Machine-learning estimates for real and hypothetical materials (not simulated directly)

Sc2CF2 (space group P-3m1), S substituting for F, at the chemical potential limit most favorable to the defect
functional: ML-r2SCAN+rVV10 with HSE06 band edges
remark: further charges may be stable
formation energy for EF in the middle of the band gap: 2.41 eV

Mg4ZnSe5 (space group R3m), Al on Zn's site
functional: an ML model of the study of a defect (r2SCAN+rVV10, against HSE06's band edges, with one trapped carrier's self-interaction removed)
remark: further charges may be stable
mid-gap defect formation energy in the most favourable chemical-potential limit: -0.41 eV

Ac2Sn2O7 (space group C2/m), F substituting for O, at the chemical potential limit most favorable to the defect
functional: ML-r2SCAN with HSE06 band edges
remark: further charges may be stable
formation energy for EF in the middle of the band gap: -0.08 eV

sodalite-type Mg4P6N12S, Al substituting for Mg, at the chemical potential limit most favorable to the defect
functional: ML-r2SCAN with HSE06 band edges
remark: further charges may be stable
formation energy for EF in the middle of the band gap: 0.41 eV

SrSiP2 (space group P41212), Bi substituting for Si
functional: an ML model of the study of a defect (r2SCAN, against HSE06's band edges)
remark: further charges may be stable
mid-gap defect formation energy in the most favourable chemical-potential limit: 1.64 eV

LaBi3Se6 (space group P21/m), F substituting for Se, at the chemical potential limit most favorable to the defect
functional: ML-r2SCAN+rVV10 with HSE06 band edges
remark: further charges may be stable
formation energy for EF in the middle of the band gap: 0.85 eV

LiNbO3 (space group R-3), F substituting for O, at the chemical potential limit most favorable to the defect
functional: ML-r2SCAN with HSE06 band edges
remark: further charges may be stable
formation energy for EF in the middle of the band gap: -0.35 eV

Ba2TiS4 (space group Pnma), O on S's site, in the growth that favours it most
functional: ML-r2SCAN+rVV10 with HSE06 band edges
remark: further charges may be stable
formation energy for EF in the middle of the band gap: 0.84 eV

Zn3BeTe4 (space group P-43m), Tl on Zn's site, in the growth that favours it most
functional: ML-r2SCAN+rVV10 with HSE06 band edges
remark: further charges may be stable
formation energy for EF in the middle of the band gap: 1.27 eV

Na2HgSnS4 (space group I-4), Sb substituting for Sn
functional: an ML model of the study of a defect (r2SCAN+rVV10, against HSE06's band edges)
remark: further charges may be stable
mid-gap defect formation energy in the most favourable chemical-potential limit: 0.35 eV

YF3 (space group Pnma), Al in an interstitial position
functional: an ML model of the study of a defect (r2SCAN, against HSE06's band edges)
remark: further charges may be stable
mid-gap defect formation energy in the most favourable chemical-potential limit: 0.14 eV

BaB2Se4 (space group Cc), K substituting for Ba, at the chemical potential limit most favorable to the defect
functional: ML-r2SCAN+rVV10 with HSE06 band edges
remark: further charges may be stable
formation energy for EF in the middle of the band gap: -0.28 eV

CdZn3Te4 (space group P-43m), interstitial H, in the growth that favours it most
functional: ML-r2SCAN+rVV10 with HSE06 band edges
remark: further charges may be stable
formation energy for EF in the middle of the band gap: 2.13 eV

AgP15 (space group P-1), N substituting for P, at the chemical potential limit most favorable to the defect
functional: ML-r2SCAN+rVV10 with HSE06 band edges
remark: further charges may be stable
formation energy for EF in the middle of the band gap: 1.19 eV

dolomite-type MgSn(BO3)2, Sb substituting for Sn, at the chemical potential limit most favorable to the defect
functional: ML-r2SCAN with HSE06 band edges
remark: further charges may be stable
formation energy for EF in the middle of the band gap: -0.15 eV

BeCl2 (space group Ibam), O substituting for Cl, at the chemical potential limit most favorable to the defect
functional: ML-r2SCAN+rVV10 with HSE06 band edges
remark: further charges may be stable
formation energy for EF in the middle of the band gap: 1.88 eV